Surrogate-model predictions for possibly hypothetical materials:

We ran ML-r2SCAN on rhombohedral Cu6Ge2Pb5O18(10-14) [No. 148] and found that its E_surf is 0.70 J/m^2.

We ran ML-r2SCAN on the (105) surface of MgZn3O4 [I4/mmm] and found that its E_surf is 1.24 J/m^2.

When monoclinic TiAl2AuS5(001) [No. 12] is calculated with ML-r2SCAN, the E_surf is 0.19 J/m^2.

We ran ML-r2SCAN on monoclinic VTiAm2O6(31-1) [No. 12] and found that its E_surf is 1.23 J/m^2.

We ran ML-r2SCAN on a (001) slab of monoclinic dysprosium tantalate (DyTaO4) [No. 13] and found that its E_surf is 1.20 J/m^2.

We ran ML-r²SCAN+rVV10 on monoclinic Sn2Cu2Zn4SrS10(110) [No. 9] and found that its E_surf is 0.61 J/m^2.

We ran ML-r2SCAN on the (100) surface of Ti3Pd4P3 [Pnma] and found that its E_surf is 1.81 J/m^2.

We ran ML-r2SCAN on orthorhombic Nb4C2P(130) [No. 63] and found that its E_surf is 1.67 J/m^2.

We ran ML-r2SCAN on trigonal NiFe2Y5(11-20) [No. 156] and found that its E_surf is 1.04 J/m^2.

We ran ML-r2SCAN on cubic AlCuScLi(110) [No. 216] and found that its E_surf is 1.39 J/m^2.

We ran ML-r2SCAN on orthorhombic MgLiAsO4(112) [No. 62] and found that its E_surf is 1.03 J/m^2.

When monoclinic Bi5Sn3YLa(001) [No. 11] is calculated with ML-r2SCAN, the E_surf is 0.36 J/m^2.

We ran ML-r2SCAN on tetragonal Sn2Hf2Y2N(213) [No. 139] and found that its E_surf is 1.29 J/m^2.

When the (010) surface of ScMgNi3Pt4 [Cm] is calculated with ML-r2SCAN, the E_surf is 1.86 J/m^2.

We ran ML-r2SCAN on the (201) surface of FeNi4Ga [C2/m] and found that its E_surf is 2.08 J/m^2.

When trigonal Ir2MnB2(0001) [No. 164] is calculated with ML-r2SCAN, the E_surf is 1.63 J/m^2.

When tetragonal Mo3VN(001) [No. 129] is calculated with ML-r2SCAN, the E_surf is 1.60 J/m^2.

When monoclinic Cd3Li2GeTe3Se2S(010) [No. 8] is calculated with ML-r²SCAN+rVV10, the E_surf is 0.44 J/m^2.

When monoclinic Zn8Sb4O17(11-1) [No. 8] is calculated with ML-r2SCAN, the E_surf is 0.80 J/m^2.

We ran ML-r²SCAN+rVV10 on trigonal GaNi2Sb2(01-12) [No. 164] and found that its E_surf is 0.84 J/m^2.

When orthorhombic ZnZrHfN(001) [No. 63] is calculated with ML-r2SCAN, the E_surf is 1.87 J/m^2.

We ran ML-r2SCAN on hexagonal W4Nb2B2C5(11-26) [No. 187] and found that its E_surf is 3.48 J/m^2.

We ran ML-r²SCAN+rVV10 on the (100) surface of Ho3IrO [Pm-3m] and found that its E_surf is 1.21 J/m^2.

We ran ML-r2SCAN on rhombohedral Mg7Ca2Ba3(01-15) [No. 166] and found that its E_surf is 0.55 J/m^2.